{"compound": "amorphous In53Ge28Al19 oxide", "method": "ML-r2SCAN+rVV10", "remark": "a learned potential made the glass", "Young's modulus (Y) [GPa]": 103}
{"compound": "a-CoZrYB (atomic ratio Co:Zr:Y:B = 49:18:17:16)", "method": "ML-r²SCAN", "remark": "a learned potential made the glass; the modulus is about 15% above a fully relaxed glass's", "Young's modulus (Y) [GPa]": 96}
{"compound": "amorphous Cu74B13Hf13 oxide", "method": "ML-r2SCAN+rVV10", "remark": "a learned potential made the glass", "Young's modulus (Y) [GPa]": 80}
{"compound": "amorphous Zn53Al24Ga23 oxide", "method": "ML-r2SCAN+rVV10", "remark": "a learned potential made the glass", "Young's modulus (Y) [GPa]": 101}
{"compound": "a-AgTaGe (atomic ratio Ag:Ta:Ge = 86:2:12)", "method": "ML-r2SCAN+rVV10", "remark": "a learned potential made the glass", "Young's modulus (Y) [GPa]": 57}
{"compound": "non-crystalline InTeSe (atomic ratio In:Te:Se = 18:57:25)", "method": "ML-r2SCAN+rVV10", "remark": "a learned potential made the glass", "Young's modulus (Y) [GPa]": 23}
{"compound": "non-crystalline Si–La–Al–O (19.8 at.% Si, 9.4 at.% La, 6.8 at.% Al and 64 at.% O)", "method": "ML-r2SCAN+rVV10", "remark": "a learned potential made the glass", "Young's modulus (Y) [GPa]": 76}
{"compound": "amorphous Zr44Fe26Te16Sb14 oxide", "method": "ML-r2SCAN+rVV10", "remark": "a learned potential made the glass", "Young's modulus (Y) [GPa]": 95}
{"compound": "amorphous Ti71As29 oxide", "method": "ML-r2SCAN+rVV10", "remark": "a learned potential made the glass", "Young's modulus (Y) [GPa]": 89}
{"compound": "a-NiBaB (atomic ratio Ni:Ba:B = 68:13:19)", "method": "ML-r²SCAN", "remark": "a learned potential made the glass; the modulus is about 15% above a fully relaxed glass's", "Young's modulus (Y) [GPa]": 70}
{"compound": "amorphous Si62Al27B11 oxynitride with 30% N", "method": "ML-r2SCAN+rVV10", "remark": "a learned potential made the glass", "Young's modulus (Y) [GPa]": 123}
{"compound": "non-crystalline Si–B–O (20.5 at.% Si, 15.4 at.% B and 64.1 at.% O)", "method": "ML-r2SCAN+rVV10", "remark": "a learned potential made the glass", "Young's modulus (Y) [GPa]": 42}
{"compound": "amorphous W65La15Ba11Ge9 oxide", "method": "ML-r2SCAN+rVV10", "remark": "a learned potential made the glass", "Young's modulus (Y) [GPa]": 39}
{"compound": "non-crystalline Hf–Zr–Al–O (24.1 at.% Hf, 5.8 at.% Zr, 4.1 at.% Al and 66 at.% O)", "method": "ML-r2SCAN+rVV10", "remark": "a learned potential made the glass", "Young's modulus (Y) [GPa]": 150}
{"compound": "non-crystalline B–Si–Y–O (25.6 at.% B, 8.8 at.% Si, 3.8 at.% Y and 61.8 at.% O)", "method": "ML-r2SCAN+rVV10", "remark": "a learned potential made the glass", "Young's modulus (Y) [GPa]": 44}
{"compound": "non-crystalline W–Hf–Al–O (12.8 at.% W, 9.7 at.% Hf, 7.9 at.% Al and 69.6 at.% O)", "method": "ML-r2SCAN+rVV10", "remark": "a learned potential made the glass", "Young's modulus (Y) [GPa]": 68}
{"compound": "non-crystalline La–Nb–Ti–O (19.3 at.% La, 8.8 at.% Nb, 7 at.% Ti and 64.9 at.% O)", "method": "ML-r2SCAN+rVV10", "remark": "a learned potential made the glass", "Young's modulus (Y) [GPa]": 85}
{"compound": "non-crystalline Al–Ti–Ta–O (17.5 at.% Al, 9.4 at.% Ti, 8 at.% Ta and 65.1 at.% O)", "method": "ML-r2SCAN+rVV10", "remark": "a learned potential made the glass", "Young's modulus (Y) [GPa]": 128}
{"compound": "a-SnSrSi (atomic ratio Sn:Sr:Si = 58:4:38)", "method": "ML-r2SCAN+rVV10", "remark": "a learned potential made the glass", "Young's modulus (Y) [GPa]": 58}
{"compound": "non-crystalline Hf–Y–Zr–O (19.7 at.% Hf, 7.6 at.% Y, 7.3 at.% Zr and 65.4 at.% O)", "method": "ML-r2SCAN+rVV10", "remark": "a learned potential made the glass", "Young's modulus (Y) [GPa]": 139}
{"compound": "amorphous Al85Si12Ba3 oxide", "method": "ML-r2SCAN+rVV10", "remark": "a learned potential made the glass", "Young's modulus (Y) [GPa]": 137}
{"compound": "non-crystalline B–Mg–O–N (34.7 at.% B, 9.2 at.% Mg, 46 at.% O and 10.1 at.% N)", "method": "ML-r2SCAN+rVV10", "remark": "a learned potential made the glass", "Young's modulus (Y) [GPa]": 67}
{"compound": "non-crystalline Mg–B–O–N (27.5 at.% Mg, 24.4 at.% B, 16.4 at.% O and 31.8 at.% N)", "method": "ML-r2SCAN+rVV10", "remark": "a learned potential made the glass", "Young's modulus (Y) [GPa]": 117}
{"compound": "non-crystalline CuSiOH (atomic ratio Cu:Si:O:H = 57:13:11:19, density 2.290 g/cm³)", "method": "ML-r2SCAN+rVV10", "remark": "a learned potential made the glass", "Young's modulus (Y) [GPa]": 104}
{"compound": "a-WPdCo (atomic ratio W:Pd:Co = 57:22:21)", "method": "ML-r²SCAN", "remark": "a learned potential made the glass; the modulus is about 15% above a fully relaxed glass's", "Young's modulus (Y) [GPa]": 172}
{"compound": "a-FeCoB (atomic ratio Fe:Co:B = 69:9:22)", "method": "ML-r²SCAN", "remark": "a learned potential made the glass; the modulus is about 15% above a fully relaxed glass's", "Young's modulus (Y) [GPa]": 182}
{"compound": "amorphous Ca46S54", "method": "ML-r2SCAN+rVV10", "remark": "a learned potential made the glass", "Young's modulus (Y) [GPa]": 46}
{"compound": "amorphous Zr62B23Nb15", "method": "ML-r²SCAN", "remark": "a learned potential made the glass; the modulus is about 15% above a fully relaxed glass's", "Young's modulus (Y) [GPa]": 99}
{"compound": "non-crystalline GeSeS (atomic ratio Ge:Se:S = 31:21:48)", "method": "ML-r2SCAN+rVV10", "remark": "a learned potential made the glass", "Young's modulus (Y) [GPa]": 14}
{"compound": "amorphous Hf51Ba33Zr16 oxide", "method": "ML-r2SCAN+rVV10", "remark": "a learned potential made the glass", "Young's modulus (Y) [GPa]": 85}
{"compound": "non-crystalline ZrAlSe (atomic ratio Zr:Al:Se = 49:26:25)", "method": "ML-r2SCAN+rVV10", "remark": "a learned potential made the glass", "Young's modulus (Y) [GPa]": 96}
{"compound": "amorphous H68Ga32 at 2.741 g/cm³", "method": "ML-r2SCAN+rVV10", "remark": "a learned potential made the glass", "Young's modulus (Y) [GPa]": 205}